Q: What does ML-r²SCAN give for AuRu(VO₄)₂ (C2/m) (at T = 300 K)?
A: The four-phonon scattering as a percentage of all scattering of heat-carrying phonons is 20.1.

Task: estimate the ML-r²SCAN result for Gd₂CuO₄ (Pnnm) (at T = 300 K).
Answer: four-phonon scattering as a percentage of all scattering of heat-carrying phonons 8.1

Q: What does ML-r2SCAN+U give for NiMnY₂O₆ (R3̄) (at T = 300 K)?
A: The four-phonon scattering as a percentage of all scattering of heat-carrying phonons is 20.4.

Q: What does ML-r2SCAN+U give for Mn₃ZnCr₂Fe₆O₁₆ (R3̄m) (at T = 300 K)?
A: The four-phonon scattering as a percentage of all scattering of heat-carrying phonons is 3.84.

Task: estimate the ML-r2SCAN+rVV10 result for GaCrSe3 (R3m) (at 300 K).
Answer: four-phonon scattering as a percentage of all scattering of heat-carrying phonons 5.63

Q: What does ML-r2SCAN+rVV10 give for AlSb (P4₂/mnm) (at T = 300 K)?
A: The four-phonon scattering as a percentage of all scattering of heat-carrying phonons is 15.5.

Task: estimate the ML-r2SCAN+rVV10 result for C₈H₄B₂S₆ (P2₁/c) (at T = 300 K).
Answer: four-phonon scattering as a percentage of all scattering of heat-carrying phonons 14.3

Q: What does ML-r²SCAN give for InWN₃ (Cmcm) (at T = 300 K)?
A: The four-phonon scattering as a percentage of all scattering of heat-carrying phonons is 7.5.

Task: estimate the ML-r2SCAN+U result for GdHf₆NbO₁₆ (P1) (at T = 300 K).
Answer: four-phonon scattering as a percentage of all scattering of heat-carrying phonons 5.28

Task: estimate the ML-r²SCAN result for Ag₂BeSnS₄ (I4̄2m) (at T = 300 K).
Answer: four-phonon scattering as a percentage of all scattering of heat-carrying phonons 27.5

Task: estimate the ML-r2SCAN+rVV10 result for Ca4SbPO (I4mm) (at 300 K).
Answer: four-phonon scattering as a percentage of all scattering of heat-carrying phonons 12.7

Q: What does ML-r²SCAN give for Hf₅Np₂InTe₂N₉ (P2₁/m) (at T = 300 K)?
A: The four-phonon scattering as a percentage of all scattering of heat-carrying phonons is 6.6.

Task: estimate the ML-r²SCAN result for BaGeS₂ (Pmc2₁) (at T = 300 K).
Answer: four-phonon scattering as a percentage of all scattering of heat-carrying phonons 7.1

Q: What does ML-r²SCAN give for Nd₃UO₆F₃ (P6₃/m) (at T = 300 K)?
A: The four-phonon scattering as a percentage of all scattering of heat-carrying phonons is 7.2.

Task: estimate the ML-r²SCAN result for RhBiO₃ (C2/m) (at T = 300 K).
Answer: four-phonon scattering as a percentage of all scattering of heat-carrying phonons 8.3

Task: estimate the ML-r²SCAN result for ZnH2 (P-1) (at 300 K).
Answer: four-phonon scattering as a percentage of all scattering of heat-carrying phonons 26.3